Surrogate-model predictions

zircon (ZrSiO4), pair made of silicon-site germanium and zirconium on the silicon site / surrogate hybrid DFT (HSE06) (remark: shallow levels aren't counted) / E_CBM - E(0/2-) 0.8 eV
elemental silicon, pair made of a gold substitutional and a gold substitutional / ML-estimated hybrid DFT (HSE06) (remark: shallow levels aren't counted) / E(0/1-) - E_VBM 0.67 eV
diamond (carbon), pair made of an aluminum substitutional and a palladium substitutional / surrogate hybrid DFT (HSE06) / association energy (positive means attraction) for Al_C′ + Pd_C′ → (Al_C–Pd_C)′′ -0.36 eV
rutile GeO2 in P42/mnm, Cd on Ge's site next to a vacancy of Ge / ML-hybrid DFT (HSE06) / association energy (positive means attraction) for neutral defects 1.96 eV
NiSi in Pnma, Pd migration by the vacancy mechanism, orthorhombic, on Si's site, paired with a vacancy of Si / estimated DFT (r2SCAN) / migration barrier 1.86 eV
gallium monoarsenide, pair made of arsenic-site selenium and the beryllium interstitial / ML-estimated hybrid DFT (HSE06) (remark: shallow levels aren't counted) / E(3+/1+) - E_VBM 0.46 eV
cubic Sc2O3 in Ia-3, F on O's site next to interstitial Cl / surrogate hybrid DFT (HSE06) / association energy (positive means attraction) for F_O• + Cl_i•• → (F_O–Cl_i)••• -0.31 eV
HfZrO4 in Pc, P on Zr's site next to Si on Hf's site, an ordered alloy / ML-predicted hybrid DFT (HSE06) / association energy (positive means attraction) for P_Zr• + Si_Hf× → (P_Zr–Si_Hf)• 0.91 eV
Ag in Fm-3m, N migration by the vacancy mechanism, fcc, on Ag's site, paired with a vacancy of Ag / ML-estimated DFT (r2SCAN) / migration barrier 0.68 eV
zinc-blende carborundum, pair made of carbon-site sulfur and the vanadium interstitial / ML-estimated hybrid DFT (HSE06) / association energy (positive means attraction) for S_C•• + vanadium_i× + e⁻ → (S_C–vanadium_i)• 0.66 eV
monoclinic ZrO2 in P21/c, Sb on Zr's site next to interstitial Li / ML-estimated hybrid DFT (HSE06) / association energy (positive means attraction) for Fermi energy at the conduction band edge 0.17 eV
gallium mononitride, pair made of a vacancy on the nitrogen sublattice and a vacancy on the nitrogen sublattice / surrogate hybrid DFT (HSE06) / association energy (positive means attraction) for V_N• + V_N••• → (V_N–V_N)•••• -0.88 eV
indium gallium zinc oxide in P2/m, pair made of indium-site boron and zinc-site boron, an ordered alloy / ML-predicted hybrid DFT (HSE06) / association energy (positive means attraction) for B_In× + B_Zn• → (B_In–B_Zn)• 0.27 eV
monoclinic hafnium(IV) oxide in P21/c, pair made of hafnium-site silver and the beryllium interstitial / ML-predicted hybrid DFT (HSE06) (remark: shallow levels aren't counted) / E(0/1-) - E_VBM 1.43 eV
beta-gallium sesquioxide in C2/m, pair made of gallium-site scandium and oxygen-site selenium / ML-hybrid DFT (HSE06) / association energy (positive means attraction) for Sc_Ga× + Se_O× → (Sc_Ga–Se_O)× -0.23 eV
zinc monoxide, pair made of zinc-site yttrium and a vacancy on the oxygen sublattice / ML-hybrid DFT (HSE06) / association energy (positive means attraction) for Y_Zn• + V_O•• → (Y_Zn–V_O)••• -1.09 eV